Surrogate-model predictions

Formula  Functional  Remark  Work of separation [J/m²]
Pm$\bar{3}$m HfIr$_{3}$(100)/Pa$\bar{3}$ CuS$_{2}$(100) junction  estimated r²SCAN+rVV10  -  3.6
I4/mmm WSi$_{2}$(101)/Fm$\bar{3}$m KBr(100) junction  estimated r²SCAN+rVV10  this method failed a lab check: work of separation  0.3
6H SiC(0001)B/P6$_{3}$/mmc GaS(0001) junction  estimated r²SCAN+rVV10  -  0.5
Fm$\bar{3}$m HoAs(100)/P6$_{3}$/mmc Re(0001) junction  estimated r²SCAN+rVV10  -  2.5
R$\bar{3}$m NaLuS$_{2}$(0001)/R3m InSe(0001) junction  estimated r²SCAN+rVV10  -  0.3
Fm-3m Rb2TeCl6(100) on R-3m Sb2Te3(0001)  estimated r²SCAN+rVV10  -  0.2
C2/c Nb2O5(100) on Pmc21 InGaN2(010) [wurtzite (10-10)]  estimated r²SCAN+rVV10  -  1.2
P6/mmm YB$_{2}$(11$\bar{2}$0)/Pm$\bar{3}$m ScAl$_{3}$(111) junction  estimated r²SCAN+rVV10  -  2.5
Pm$\bar{3}$m LiTl(100)/P6$_{3}$/mmc C(0001) junction  estimated r²SCAN+rVV10  -  0.8
Cmcm YSi(111)/Pm$\bar{3}$m HoRh(110) junction  estimated r²SCAN+rVV10  -  2.6
Fm$\bar{3}$m AcH$_{2}$(111)/Fddd Sc$_{2}$S$_{3}$(001) junction  estimated r²SCAN+rVV10  this method failed a lab check: work of separation  1.1
film of TiN(001) on FeB-type HfSi(210)  estimated r²SCAN+rVV10  this method has passed no lab check, and failed one on pairs that react  1.7
Cmcm HfGe2(001) on P-3m1 Sb2Te(0001)  estimated r²SCAN+rVV10  -  0.7
P6/mmm YSi$_{2}$(10$\bar{1}$1)/P2$_{1}$/c Co$_{2}$Al$_{9}$(011) junction  estimated r²SCAN+rVV10  -  1.9
P21/m Ta2Se3(10-1) on Ia-3 Sc2O3(100)  estimated r²SCAN+rVV10  this method failed a lab check: work of separation  0.9
Cmc21 Rb2Se3(110) on P21/m PbTi3O7(001)  estimated r²SCAN+rVV10  -  0.7
Pbcn V2C(110) on F-43m CuI(110)  estimated r²SCAN+rVV10  this method failed a lab check: work of separation  2.1
P$\bar{3}$m1 CaMg$_{2}$As$_{2}$(0001)/R$\bar{3}$ NiTiO$_{3}$(0001) junction  estimated r²SCAN+rVV10  -  1.7
Fm$\bar{3}$m NdTe(100)/P4/nmm LaCuOS(001) junction  estimated r²SCAN+rVV10  this method failed a lab check: work of separation  1.3
R-3m Pt2Te3(0001) on P-31m Ta2N(0001)  estimated r²SCAN+rVV10  -  2.2
Cmcm ZrSi(010) on P63/mmc SrCuAs(10-10)  estimated r²SCAN+rVV10  this method failed a lab check: work of separation  1.4
Pnma Ni$_{3}$B(001)/Fd$\bar{3}$m YNi$_{2}$(100) junction  estimated r²SCAN+rVV10  -  4.3
Fm$\bar{3}$m KBr(100)/P$\bar{4}$m2 CdZnTe$_{2}$(001) [zincblende (100)] junction  estimated r²SCAN+rVV10  -  0.3
P4mm BaTiO$_{3}$(110)/I$\bar{4}$2d CuInS$_{2}$(110) junction  estimated r²SCAN+rVV10  -  1.2